Every entry in this file is a machine-learned estimate of what the listed functional would return, not a calculated or measured result. Some random noise has been added.

System: the As_Si substitutional defect at the junction of Cr<sub>3</sub>Si (A15) and Si(100) (remark: an idealized interface); functional: ML-predicted r2SCAN meta-GGA; segregation energy (minimum dopant energy over interface sites minus its energy within the semiconductor): -0.7 eV.
The ML-predicted HSE06 hybrid DFT value of the binding energy (positive if they attract) (between neutral defects) for a pair made of a chromium interstitial defect and nitrogen at the germanium position in zincblende GeSi (ordered alloy) is 2.60 eV.
With exchange and correlation described by ML-predicted r2SCAN meta-GGA, the solute segregation energy (energy with the dopant at its preferred interface site less that with it in the semiconductor) for an extra S atom between lattice sites at the interface that SiGe(110) forms with NiGa (CsCl type) (remark: an idealized interface) is -2.4 eV.
Note that the ML-predicted HSE06 hybrid DFT binding energy E_b (energy cost of separating the pair) for neutral defects for Sb on Si's site next to interstitial vanadium in zinc-blende SiGe (F-43m, an ordered alloy) is -0.1 eV.
In this work, the work of separation (relaxed separated slabs minus the joined interface, per unit area, with the impurity on its preferred side) for Pd(001) bonded to W-terminated W<sub>2</sub>B(001) (CuAl2 type) with H at a dose of 8.1e14 cm^-2 in between (remark: this method has passed no lab check, and failed one on pairs that react) at the ML-predicted r2SCAN+rVV10 level is about 4.5 J/m².
According to ML-predicted r2SCAN meta-GGA, the dopant segregation energy (best interface site relative to the semiconductor interior, negative if the interface is preferred) for an extra Zn atom between lattice sites sitting between the VNi<sub>2</sub> (relaxed from COD 1523674) film and the Ge(100) surface (remark: an idealized interface) equals -1.56 eV.
Within ML-predicted HSE06 hybrid DFT, the total cluster binding energy for the dopant-decorated vacancy Sn3TeV in diamond-cubic Ge (#227) (remark: all defects neutral) comes to about 3.93 eV.
In the case of a Co-for-Sn substitution adjacent to a F-for-O substitution in cassiterite (stannic oxide), the pairing energy (neutral defects, > 0 is attractive) from ML-predicted HSE06 hybrid DFT is 2.7 eV.
